Output of a DFT surrogate for known or invented materials (not simulated directly):

crystal	space group	system	method	remark	result
orthorhombic Zn₈Au₂Co	Immm, No. 71	point defect V_Au⁰, Au-rich	ML-r²SCAN	-	formation enthalpy 1.14 eV
orthorhombic Ti₂PbO₅	Pmmn, No. 59	(001) surface	ML-r2SCAN+U	-	E_vac − E_VBM 5.02 eV
rhombohedral Ga₂HgS₂	R3̄m, No. 166	(0001) surface, from the bulk band edges	ML-HSE	-	E_vac − E_VBM 6.00 eV
monoclinic Ga₂MgBa₂P₄	C2/m, No. 12	point defect Mn_Mg	ML-HSE	further charges may be stable	charge-state transition level (0/+) referenced to the VBM 0.13 eV
amorphous titanium germanium zirconium oxide (Ti₀.₅₃Ge₀.₃₇Zr₀.₁O₂)	-	-	ML-r2SCAN+rVV10	a learned potential made the glass	mass density (ρ) 4.11 g/cm^3
P42/mnm RuO2(100) on F-43m InP(110)	-	-	ML-r2SCAN+rVV10	this method failed a lab check	work of interfacial separation 1.50 J m-2
Li4Si4IrAu7	P-42m	-	ML-r²SCAN	-	room-temperature resistivity 30.4 μΩ·cm
tetragonal TiPb₃O₄	I4/mcm, No. 140	point defect V_O⁰, O-rich	ML-r²SCAN	-	formation enthalpy 4.19 eV
Ta in Ni at 850 K	-	-	ML-r²SCAN	-	GB segregation free energy -0.50 eV
amorphous SiO₂/HfO₂ gate stack with 10.9×10¹⁴ cations/cm² in its 50% Pm–50% Zr oxide dipole layer	-	-	ML-r²SCAN	a learned potential made the glass; this method failed a lab check; the HfO2 is largely crystalline	ΔVth -0.329 V
I4/mmm Pt2Si(100) on P-4m2 Si3Ge(112) [diamond structure (110)]	-	-	ML-r2SCAN+rVV10 with HSE06 band edges	this method failed a lab check	n-type barrier height 0.46 eV
amorphous La-Al-O (cation ratio La:Al = 95:5)	-	-	ML-r2SCAN+rVV10	a learned potential made the glass	energy of formation from the elements -3.64 eV atom⁻¹
Bi2MgNO6	P21/c	(010) surface	ML-r²SCAN	-	surface energy σ 0.52 J m-2
CuSc deposited on a-HfO₂	-	-	ML-r²SCAN	a learned potential made the glass	unrelaxed W_sep 3.71 J m-2
Ni(100)/single-layer InSe junction	-	-	ML-r2SCAN+rVV10	-	unrelaxed work of adhesion 1.88 J m-2
double-layer TaS₂Cl₂	-	-	ML-r2SCAN+rVV10	this method failed a lab check	interlayer separation energy 0.228 J m-2
In3WN5	P63/mmc	(20-21) surface, from the bulk band edges	ML-r²SCAN	-	E_vac − E_VBM 5.03 eV
a-Ca₀.₆Si₀.₄O₁.₄ on top of single-layer WSe₂	-	-	ML-r2SCAN with hybrid band edges	a learned potential made the glass; this method failed a lab check	conduction band offset (Ca₀.₆Si₀.₄O₁.₄ minus WSe₂) 2.71 eV
NaMg3Te4	Pm-3m	Na and Mg on each other's sites, charge: 0	ML-r2SCAN+rVV10	-	swap energy ΔE_swap for two nearby atoms -0.04 eV
Hf4Ge6SbTe	Amm2	-	ML-r2SCAN+rVV10	-	estimated electronic band gap 0.00 eV
PbS(100) covered by Al(110)	-	-	ML-r2SCAN+rVV10 with HSE06 band edges	this method failed a lab check	n-type barrier height -0.28 eV
orthorhombic RaGe₂O₅	Pnma, No. 62	(210) surface, from the bulk band edges	ML-HSE	-	E_vac − E_VBM 8.11 eV
tetragonal SnAg₂Pd₉	P4/mmm, No. 123	-	ML-r²SCAN	-	bare plasma frequency ωpl 4.42 eV
trigonal GaFe₄Ni	P3m1, No. 156	(0001) surface	ML-r²SCAN	-	surface energy σ 2.03 J m-2